Estimated by a model fitted to DFT

compound, space group, case, theory, result
4H-SiC, No. 186, Cu in an interstitial position neighboring Ni in an interstitial position (Cu(i)–Ni(i)), ML-HSE06 hybrid DFT, binding energy (positive if they attract) (Fermi level at the conduction band's bottom) 0.59 eV
beta-Si3N4, P63/m, Fe on Si's site next to a vacancy of N, surrogate HSE06 hybrid DFT, binding energy (positive if they attract) (Fe_Si(+1) + v_N(+1) → Fe_Si–v_N(+2)) 2.32 eV
wurtzite GaN, P63mc, Br on N's site next to C on N's site, ML-HSE06 hybrid DFT, binding energy (positive if they attract) (Br_N(+2) + C_N(-1) → Br_N–C_N(+1)) 1.01 eV
wurtzite ZnO, -, Re replacing Zn neighboring Cl in an interstitial position (Re(Zn)–Cl(i)), estimated HSE06 hybrid DFT, binding energy (positive if they attract) (between neutral defects) -0.03 eV
monoclinic Ga2O3, -, Cd replacing Ga neighboring Zr replacing Ga (Cd(Ga)–Zr(Ga)), estimated HSE06 hybrid DFT, binding energy (positive if they attract) (Cd_Ga(-1) + Zr_Ga(+1) → Cd_Ga–Zr_Ga(0)) 0.54 eV
hafnon (HfSiO4), -, C replacing Hf neighboring Na replacing Hf (C(Hf)–Na(Hf)), ML-predicted HSE06 hybrid DFT, binding energy (positive if they attract) (between neutral defects) 1.71 eV
wurtzite AlN, P63mc, S on N's site next to Ta on Al's site, surrogate HSE06 hybrid DFT, binding energy (positive if they attract) (Fermi level at mid-gap) -1.17 eV
diamond-cubic Ge, Fd-3m, In on Ge's site next to Zr on Ge's site, ML-estimated HSE06 hybrid DFT, binding energy (positive if they attract) (In_Ge(-1) + Zr_Ge(0) + h⁺ → In_Ge–Zr_Ge(0)) 0.11 eV